None of the values below was calculated or measured; each is a machine-learned estimate of what the named method would yield. Some random noise has been added.

In the case of a monovacancy with three S and one Be substituted in its first shell in silicon (remark: all defects neutral), the cumulative binding energy from ML-estimated HSE06 is 10.1 eV.
The pairing energy (isolated neutral defects minus neutral pair, positive if bound) obtained with ML-estimated HSE06 for a pair of adjacent defects in SiGe, ordered as zinc blende (the real alloy is random) comprising the Ge monovacancy and Y at a site normally held by Ge is 2.8 eV.
Estimated capture energy (drop in energy on adding one neutral interstitial to the neutral cluster) for the SV complex in Ge after capturing a single Fe interstitial (ML-estimated HSE06): about 3.61 eV.
Within the ML-estimated HSE06 approximation, the binding energy of the added interstitial for germanium containing an interstitial Au atom attached to a dopant-vacancy complex of composition Sn3V (remark: all defects neutral) takes the value about 3.4 eV.
